# Output of a DFT surrogate for known or invented materials (not first-principles results)

Compound & Symmetry & Theory & Remark & Result \\
\hline
CuZn(110) deposited on Pt$_{2}$Si(101) (ThH2 structure) & - & ML-r2SCAN+rVV10 & this method failed a lab check & W$_{sep}$ 2.73 J/m² \\
H$_{6}$Li$_{2}$Ni & #225 & ML-r²SCAN & - & static dielectric constant 12.0 \\